## Ca3CuPd2Pt2Au3 (C222)
ML-r2SCAN results
Js: 0.020 T